SnPdCo2O7 (P1), neutral oxygen vacancy (VO), O-rich regime / ML-r2SCAN / E_f 1.83 eV
Ag2Cd4H3Cl9 (R-3c) / ML-r2SCAN / effective mass of electrons 0.39 m₀
V2Ga5 on Si(001) / ML-r2SCAN / interface energy per unit area 1.13 J m⁻²
TiRh3 contact to Si(110) / ML-r2SCAN / interface energy per unit area -1.21 J m⁻²
Cd2As2Te (P2221) / ML-r2SCAN+D4 / bulk elastic modulus 44.5 GPa
Ta2O5 (Cm), lithium interstitial defect (Li_i), in the growth limit that most favours this defect / ML-r2SCAN with HSE06 band edges (remark: further charges may be stable) / defect formation energy with E_F halfway between the VBM and CBM -0.69 eV
CuAl2-type FeSn2(110)/hexagonal WC(10-10) interface, coincidence cell 3 / ML-r2SCAN+rVV10 (remark: this method failed a lab check) / W_sep 2.83 J m⁻²
VAlO4(3 0 1) surface (I-4), from the bulk band edges / ML-r2SCAN / ionization energy 8.94 eV